Estimated by a model fitted to DFT

ML-predicted HSE06 gives a nearest-neighbor pair of a V_O vacancy and substitutional tungsten on the aluminum sublattice in θ-Al2O3 a binding energy of the +4 complex of -1.55 eV.